| Formula | Space group | Theory | Result |
|---|---|---|---|
| Cu2FeSiSe4 | I-42m | ML-r2SCAN | high-frequency dielectric constant ε_∞ (r2SCAN) 9.2 |
| BaAs2O6 | P21/c, No. 14 | ML-r2SCAN | electronic part of the relative permittivity (ε_el) 3.31 |
| TlAg2AsO4 | I-42m, No. 121 | ML-r2SCAN | electronic part of the relative permittivity (ε_el) 4.70 |
| bismuth(III) oxybromide (BiOBr) | P4122, No. 91 | ML-r2SCAN | high-frequency dielectric constant ε_∞ (r2SCAN) 5.51 |
| C9H8O2S | P21, No. 4 | ML-HSE06 | electronic part of the relative permittivity (ε_el) 2.95 |
| BiZn2ScO6 | R3, No. 146 | ML-r2SCAN | electronic part of the relative permittivity (ε_el) 5.17 |
| lanthanum nickel manganese oxide (La2NiMnO6) | P21/c, No. 14 | ML-HSE06 | electronic part of the relative permittivity (ε_el) 5.73 |
| Ca3Ga2S6 | C2/c, No. 15 | ML-HSE06 | electronic part of the relative permittivity (ε_el) 4.82 |
| KNd2CuP2S11 | R-3, No. 148 | ML-HSE06 | electronic part of the relative permittivity (ε_el) 5.24 |
| LaCu3S3 | R-3 | ML-r2SCAN | high-frequency dielectric constant ε_∞ (r2SCAN) 8.9 |
| Co3(C4O4)2(OH)2 | C2/m, No. 12 | ML-HSE06 | electronic part of the relative permittivity (ε_el) 3.01 |
| CdSc3Ga5TiO15 | C2/m, No. 12 | ML-r2SCAN | high-frequency dielectric constant ε_∞ (r2SCAN) 4.06 |